Output of a DFT surrogate for real and hypothetical materials (not first-principles results).

ML-DFT-r2SCAN run on NaMnO4 (P2_1/c, No. 14) finished: hole mass = 8.6 m_e